Task: estimate the ML-r²SCAN+rVV10 with HSE06 band edges result for I41/amd HfSiO4(100) on F-43m BeS(111)A, fit 3.
Answer: VBM of HfSiO<sub>4</sub> relative to BeS -3.3 eV